Crystal  Space group  Method  Electronic part of the relative permittivity (ε_el)
Cr2Sb2O11  C2/m  ML-r2SCAN+U  4.09